Estimated by a model fitted to DFT

ZnGeN2(010) deposited on InGaN2(010) [wurtzite (10-10)] was studied in ML-predicted r2SCAN+rVV10, where its work of separation equals 2.11 J/m².

Within ML-predicted r2SCAN+rVV10, TaB2(0001) deposited on Co2FeAl(110) is found to have a work of separation of 5.01 J/m².

TmIn3(100) deposited on Ni3Se2(10-11) was studied in ML-predicted r2SCAN+rVV10, where its work of separation equals 1.72 J/m².

Within ML-predicted r2SCAN+rVV10, MgGeN2(100) deposited on In2Ge2O7(110) is found to have a work of separation of 1.95 J/m².

Within ML-predicted r2SCAN+rVV10, FeCo(110) deposited on Co2AlSi2(01-11) is found to have a work of separation of 3.96 J/m².

Within ML-predicted r2SCAN+rVV10, MgB2(10-11) deposited on Ga(100) is found to have a work of separation of 1.83 J/m².

Within ML-predicted r2SCAN+rVV10, Sc2C(0001) deposited on TaTe2(20-1) is found to have a work of separation of 2.02 J/m².

Fd-3m PrMg2(110) on Pnma NiGe(101) was studied in ML-predicted r2SCAN+rVV10, where its work of separation equals 2.62 J/m².

SrNbO3(010) deposited on Ti3AlC(100) was studied in ML-predicted r2SCAN+rVV10, where its work of separation equals 4.48 J/m².

Within ML-predicted r2SCAN+rVV10, ZnAs(001) deposited on BaMoO4(101) is found to have a work of separation of 0.47 J/m².

Within ML-predicted r2SCAN+rVV10, TiO(20-1) deposited on NbIr(110) is found to have a work of separation of 3.52 J/m².

TbMg(110) deposited on hexagonal NbN(10-10) was studied in ML-predicted r2SCAN+rVV10, where its work of separation equals 2.94 J/m².